Machine-learning estimates, not calculations

## bulk 2H-WS2, C_S-Se_S complex
ML-HSE06 results
binding energy, neutral complex from neutral partners: 0.07 eV

## monoclinic Ga2O3, Ga atom occupying an O site paired with an extra, interstitial N atom
estimated HSE06 results
binding energy (positive if they attract) (Ga_O(-1) + N_i(-1) → Ga_O–N_i(-2)): 0.51 eV

## CdTe (space group F-43m), migration of interstitial Ta, zinc-blende, charge 0
ML-predicted r2SCAN results
rate-limiting migration barrier: 1 eV

## zinc-blende SiGe (space group F-43m), S_Ge-V_Ge pair, an ordered alloy
estimated HSE06 results
fixed-charge binding energy for S_Ge(+1) + v_Ge(-1) → S_Ge–v_Ge(0): 1.75 eV

## wurtzite AlN, As_Al-V_Al complex
surrogate HSE06 results
binding energy associated with As_Al(0) + v_Al(-3) → As_Al–v_Al(-3): 0.56 eV

## rock-salt MgO, In on Mg's site next to a vacancy of O
surrogate HSE06 results
remark: shallow levels aren't counted
+1/0 ionization level above the VBM: 5.75 eV

## Si2N2O (space group Cmc21), Ag_Si-P_Si pair
ML-HSE06 results
E_B (neutral): 5.44 eV

## SiO2 (space group P3221), interstitial hydrogen diffusion, α-quartz, charge -1
ML-r2SCAN results
kinetic barrier to long-range diffusion: 0.74 eV

## Y2O3 (space group Ia-3), Ge_i with charge -2, bixbyite
surrogate r2SCAN results
energy barrier for diffusion (excluding formation): 1.35 eV

## zircon (ZrSiO4), Al_Zr-Li_Si complex
ML-estimated HSE06 results
remark: shallow levels aren't counted
transition level for +2/+1 relative to the VBM: 0.22 eV

## In2O3 (space group Ia-3), interstitial H atom in the +1 charge state, bixbyite
ML-estimated HSE06 results
rate-limiting migration barrier: 0.98 eV

## ZrN, vacancy-assisted Sn on N sites (with V_N), rock-salt
ML-predicted r2SCAN results
migration barrier: 4.02 eV

## HfSiO4 (space group I41/amd), nearest-neighbour configuration of a single Ba atom replacing Hf and the In_Hf substitutional defect
ML-predicted HSE06 results
stabilization energy of the pair in Ba_Hf(-2) + In_Hf(-1) → Ba_Hf–In_Hf(-3): -0.54 eV

## monoclinic HfO2, Zr at a Hf site next to a Be_i interstitial
ML-estimated HSE06 results
association energy for Zr_Hf(0) + Be_i(-2) → Zr_Hf–Be_i(-2): 0.28 eV

## monoclinic ZrO2 (space group P21/c), complex of In at a Zr site and Li substituting for Zr
ML-estimated HSE06 results
charge-neutral pair binding energy: 1.03 eV

## argutite (GeO2), complex of a single Mg atom replacing Ge and the Hf-on-Ge substitution at nearest-neighbour separation
ML-predicted HSE06 results
remark: shallow levels aren't counted
position of the -1/-2 level above the VBM: 1.23 eV